Calculated results with some random noise added

According to approximate HSE06, interstitial P with charge -1 in zircon, ZrSiO4 has an energy barrier for diffusion (excluding formation) (along [0 0 1]) of 0.75 eV.

At the approximate HSE06 level, interstitial H next to interstitial O in monoclinic HfO2 shows an energy gain upon H_i(+1) + O_i(0) → H_i–O_i(+1) of 0.76 eV.

According to approximate HSE06, a complex of gallium replacing a silicon atom and an antimony atom occupying a silicon site in zinc-blende SiGe (F-43m) (an ordered alloy) has a pair binding energy for a Fermi level at the conduction band's bottom of 0.22 eV.

According to approximate r2SCAN, Sn(i), q = 0 in Al2O3 (R-3c) (corundum) (remark: In r2SCAN a form with the displaced host atom further from the guest, or the host further rearranged, lies up to 0.4 eV below the lowest compact form) has a migration energy (in all three dimensions) of 2.26 eV.

According to approximate HSE06, the Mg_Hf-N_O complex in HfZrO4 (Pc) (an ordered alloy) has a binding energy at E_F = mid-gap of -0.64 eV.

According to approximate HSE06, interstitial H next to interstitial H in zinc-blende CdTe (F-43m) has a defect-pair binding energy for H_i(-1) + H_i(+1) → H_i–H_i(0) of 2.76 eV.

At the approximate HSE06 level, the first-neighbour pair formed by the V_Si defect and B substituting for Si in 3C-SiC (F-43m) (remark: B_Si–v_Si can rearrange into a lower defect) shows a (-1/-2) level measured from the valence band maximum of 2.08 eV.

At the approximate HSE06 level, one As atom in place of a host Ga atom as a nearest neighbour of substitutional Cu on the Ga site in zinc-blende GaAs shows a binding energy of the complex formed via As_Ga(+2) + Cu_Ga(-1) → As_Ga–Cu_Ga(+1) of 0.88 eV.

According to approximate HSE06, the Ge_Si-O_i complex in alpha-quartz SiO2 (P3221) has a E_C − ε(+1/0) of 6.06 eV.

At the approximate r2SCAN level, Ar atom at an interstitial site with charge 0 in SnO2 (P42/mnm) (rutile) shows a migration barrier (along [0 0 1]) of 0.55 eV.

At the approximate HSE06 level, As substituting for C paired with Mg at a C site in diamond shows a pair binding energy at total charge +1 of 2.38 eV.

According to approximate HSE06, the B_Al-Ge_Al pair in wurtzite AlN has a binding energy (positive if they attract) (Fermi level at the conduction band's bottom) of 0.84 eV.

At the approximate HSE06 level, the F_O-H_i pair in alpha-quartz GeO2 (P3121) shows a (+2/0) level measured from the valence band maximum of 3.66 eV.

At the approximate HSE06 level, one Ti atom in place of a host Hf atom paired with a single P atom replacing Si at nearest-neighbour distance in HfSiO4 (I41/amd) shows a (0/-1) level measured from the valence band maximum of 5.47 eV.

At the approximate HSE06 level, a complex of substitutional Mo on the W sublattice and interstitial H in bulk 2H-WSe2 shows a stabilization energy of the pair in Mo_W(0) + H_i(0) → Mo_W–H_i(0) of 0.17 eV.

According to approximate r2SCAN, O_int in Ru (hcp) has a hopping barrier for long-range diffusion (along [0 0 1]) of 0.64 eV.

According to approximate HSE06, the Fe_Ga-V_N pair in wurtzite GaN has a 0/-1 transition level relative to the CBM (downward) of 0.26 eV.

At the approximate HSE06 level, As on Ge's site next to Sb on Ge's site in diamond-cubic Ge (Fd-3m) shows an energy gain upon As_Ge(+1) + Sb_Ge(+1) → As_Ge–Sb_Ge(+2) of -0.32 eV.

At the approximate HSE06 level, a Re_Mo substitution beside O at a S site in molybdenite (MoS2) (P63/mmc) (remark: the donor level of Re_Mo is probably too deep) shows a binding energy for E_F pinned at the valence band's top of 0.02 eV.

At the approximate HSE06 level, the P_Si-O_i complex in β-Si3N4 shows a depth of the +1/0 level below the CBM of 4.88 eV.

According to approximate HSE06, the first-neighbour pair formed by one Au atom in place of a host Si atom and interstitial H in diamond cubic Si (Fd-3m) has a binding energy for Au_Si(-1) + H_i(+1) → Au_Si–H_i(0) of 1.09 eV.

At the approximate HSE06 level, a complex of Ca substituting for Zr and Sr substituting for Zr in monoclinic ZrO2 (remark: the host may rearrange around Ca_Zr–Sr_Zr(0); the host may rearrange around Ca_Zr–Sr_Zr(-2)) shows a thermodynamic charge transition level (0/-2) from the valence band of 1.53 eV.

According to approximate HSE06, the Ga-on-Sn substitution in the first coordination shell of substitutional Ga on the Sn site in litharge-type SnO has a transition level above valence band (+2/0) of 0.32 eV.

At the approximate r2SCAN level, Na on interstitial sites carrying total charge +1 in zinc-blende InP shows a kinetic barrier to long-range diffusion (in all three dimensions) of 0.81 eV.

At the approximate HSE06 level, Cu interstitial in charge state +2 in YF3 (Pnma) (orthorhombic, unpaired electrons: 1) shows a long-range migration barrier (along [0 1 0]) of 1.33 eV.

At the approximate r2SCAN level, the Ti_Mg–V_Mg complex in the 0 charge state in rock-salt MgO shows an energy barrier for diffusion (excluding formation) (in all three dimensions) of 2.87 eV.

According to approximate HSE06, a complex of Ga on the In site and Ge replacing an In atom in bixbyite In2O3 has a binding energy (positive if they attract) (between neutral defects) of -0.31 eV.

At the approximate HSE06 level, O on N's site next to O on N's site in sinoite (Si2N2O) shows an energy lowering upon pairing, O_N(+1) + O_N(+1) → O_N–O_N(+2) of -1 eV.

At the approximate HSE06 level, interstitially diffusing He in charge state 0 in ZnS (zinc-blende) shows a migration barrier (in all three dimensions) of 0.64 eV.

At the approximate HSE06 level, the Y_La-V_O pair in hexagonal La2O3 shows a fixed-charge binding energy for Y_La(0) + v_O(+2) → Y_La–v_O(+2) of 0.46 eV.

At the approximate HSE06 level, interstitially diffusing Li in charge state +1 in wurtzite BeO shows a kinetic barrier to long-range diffusion (within the (0 0 1) plane) of 1.04 eV.

According to approximate r2SCAN, Ni in interstitial configuration in the 0 charge state in InGaAs2 (P-4m2) (ordered zinc-blende) has a migration barrier (in all three dimensions) of 0.47 eV.